Machine-learning estimates, not calculations

{"compound": "monoclinic HfO2", "space_group": "P21/c", "system": "In on Hf's site next to Nb on Hf's site", "method": "estimated HSE06 hybrid DFT", "remark": "shallow levels aren't counted", "(-1/-2) level's depth below the conduction band minimum [eV]": 0.95}
{"compound": "wurtzite AlN", "space_group": "P63mc", "system": "Mg on Al's site next to interstitial N", "method": "ML-HSE06 hybrid DFT", "remark": "shallow levels aren't counted", "(+1/0) level's depth below the conduction band minimum [eV]": 4.49}
{"compound": "red copper oxide", "space_group": "Pn-3m", "system": "pair made of a Cu vacancy and Fe incorporated on the Cu sublattice", "method": "ML-predicted HSE06 hybrid DFT", "remark": "shallow levels aren't counted", "(0/-1) level's depth below the conduction band minimum [eV]": 0.25}
{"compound": "theta-aluminum(III) oxide", "system": "pair made of interstitial Ni and Ta incorporated on the Al sublattice", "method": "ML-predicted HSE06 hybrid DFT", "remark": "shallow levels aren't counted", "(+2/+1) level's depth below the conduction band minimum [eV]": 2.7}